{"compound": "Tl2LaCeTe4", "space_group": "P2/m, #10", "method": "ML-r2SCAN+rVV10", "effective mass of electrons [mₑ]": 11.1}
{"compound": "Ba2ErCl7", "space_group": "P21/c, #14", "method": "ML-r2SCAN+rVV10", "effective mass of electrons [mₑ]": 4.3}
{"compound": "Si15H13ClN2Se", "space_group": "P-1, #2", "method": "ML-r2SCAN+rVV10", "effective mass of electrons [mₑ]": 1.67}
{"compound": "Na4Ca3Cd2Si4N10", "space_group": "P3m1, #156", "method": "ML-DFT (r2SCAN)", "effective mass of electrons [mₑ]": 0.37}
{"compound": "ZnTiSb2", "space_group": "I-42d, #122", "method": "ML-r2SCAN+rVV10", "effective mass of electrons [mₑ]": 0.93}
{"compound": "RhICl2", "space_group": "C2/m, #12", "method": "ML-r2SCAN+rVV10", "effective mass of electrons [mₑ]": 1.61}
{"compound": "LaScH10Os2", "space_group": "P2/c, #13", "method": "ML-DFT (r2SCAN)", "effective mass of electrons [mₑ]": 1.44}
{"compound": "Ni2ZrO4", "space_group": "Fd-3m", "method": "ML-r2SCAN+U", "effective mass of electrons [mₑ]": 2.00}
{"compound": "C16H12BClN2", "space_group": "P21, #4", "method": "ML-r2SCAN+rVV10", "effective mass of electrons [mₑ]": 5.6}
{"compound": "K2Mg2ZnSnP4", "space_group": "C2/m, #12", "method": "ML-DFT (r2SCAN)", "effective mass of electrons [mₑ]": 0.32}
{"compound": "β-cryolite (sodium aluminum hexafluoride)", "space_group": "Immm, #71", "method": "ML-DFT (r2SCAN)", "effective mass of electrons [mₑ]": 0.60}
{"compound": "C11H15ClN4O", "space_group": "P-1, #2", "method": "ML-r2SCAN+rVV10", "effective mass of electrons [mₑ]": 6.6}